Task: estimate the ML-DFT-r2SCAN result for a solid solution of mercury in copper at a temperature of 450 K.
Answer: ΔG<sub>seg</sub> at grain boundaries -0.54 eV

Q: What does ML-DFT-r2SCAN give for a solid solution of lanthanum in aluminum at a temperature of 650 K?
A: The ΔG<sub>seg</sub> at grain boundaries is -1.80 eV.

Task: estimate the ML-DFT-r2SCAN result for Rh in Ti at 850 K.
Answer: ΔG<sub>seg</sub> at grain boundaries -0.51 eV

Task: estimate the ML-DFT-r2SCAN result for a solid solution of lanthanum in nickel at a temperature of 600 K.
Answer: ΔG<sub>seg</sub> at grain boundaries -2.20 eV

Q: What does ML-DFT-r2SCAN give for a solid solution of thallium in aluminum at a temperature of 650 K?
A: The ΔG<sub>seg</sub> at grain boundaries is -0.75 eV.

Q: What does ML-DFT-r2SCAN give for a solid solution of phosphorus in copper at a temperature of 650 K?
A: The ΔG<sub>seg</sub> at grain boundaries is -0.85 eV.

Task: estimate the ML-DFT-r2SCAN result for a solid solution of oxygen in nickel at a temperature of 550 K.
Answer: ΔG<sub>seg</sub> at grain boundaries -1.32 eV

Q: What does ML-DFT-r2SCAN give for P solute in hcp Co at 650 K?
A: The ΔG<sub>seg</sub> at grain boundaries is -0.78 eV.

Q: What does ML-DFT-r2SCAN give for a solid solution of tantalum in gold at a temperature of 600 K?
A: The ΔG<sub>seg</sub> at grain boundaries is -0.16 eV.

Task: estimate the ML-DFT-r2SCAN result for O in Cu at 700 K.
Answer: ΔG<sub>seg</sub> at grain boundaries -0.82 eV

Q: What does ML-DFT-r2SCAN give for a solid solution of palladium in rhodium at a temperature of 500 K?
A: The ΔG<sub>seg</sub> at grain boundaries is -0.24 eV.

Task: estimate the ML-DFT-r2SCAN result for a solid solution of tin in palladium at a temperature of 450 K.
Answer: ΔG<sub>seg</sub> at grain boundaries -0.27 eV

Task: estimate the ML-DFT-r2SCAN result for a solid solution of manganese in copper at a temperature of 900 K.
Answer: ΔG<sub>seg</sub> at grain boundaries -0.23 eV

Q: What does ML-DFT-r2SCAN give for a solid solution of iridium in molybdenum at a temperature of 650 K?
A: The ΔG<sub>seg</sub> at grain boundaries is -1.27 eV.

Q: What does ML-DFT-r2SCAN give for a solid solution of sulfur in aluminum at a temperature of 850 K?
A: The ΔG<sub>seg</sub> at grain boundaries is -1.02 eV.

Task: estimate the ML-DFT-r2SCAN result for K in Ti at 650 K.
Answer: ΔG<sub>seg</sub> at grain boundaries -0.51 eV

Task: estimate the ML-DFT-r2SCAN result for a solid solution of technetium in iridium at a temperature of 900 K.
Answer: ΔG<sub>seg</sub> at grain boundaries -0.06 eV

Task: estimate the ML-DFT-r2SCAN result for Sn solute in hcp Co at 400 K.
Answer: ΔG<sub>seg</sub> at grain boundaries -0.58 eV

Task: estimate the ML-DFT-r2SCAN result for a solid solution of indium in tantalum at a temperature of 750 K.
Answer: ΔG<sub>seg</sub> at grain boundaries -0.35 eV

Task: estimate the ML-DFT-r2SCAN result for O in Pt at 400 K.
Answer: ΔG<sub>seg</sub> at grain boundaries -0.59 eV

Task: estimate the ML-DFT-r2SCAN result for a solid solution of germanium in cobalt at a temperature of 500 K.
Answer: ΔG<sub>seg</sub> at grain boundaries -0.33 eV

Q: What does ML-DFT-r2SCAN give for a solid solution of molybdenum in aluminum at a temperature of 450 K?
A: The ΔG<sub>seg</sub> at grain boundaries is -0.36 eV.

Q: What does ML-DFT-r2SCAN give for a solid solution of strontium in cobalt at a temperature of 850 K?
A: The ΔG<sub>seg</sub> at grain boundaries is -1.98 eV.

Q: What does ML-DFT-r2SCAN give for In in Cu at 900 K?
A: The ΔG<sub>seg</sub> at grain boundaries is -0.54 eV.